# Surrogate-model predictions

Task: estimate the ML-r²SCAN with HSE06 band edges result for N on O's site in BaMgSe2O7 [Ama2] (in the growth that favours it most) (remark: further charges may be stable).
Answer: E_f(q = +1, EF = E_VBM) 2.17 eV